Surrogate-model predictions

With ML-predicted HSE06, we obtain for a P-for-O substitution adjacent to interstitial H in alpha-aluminum(III) oxide (remark: shallow levels aren't counted) a (4+/2+) defect level below the bottom of the conduction band of 6.6 eV.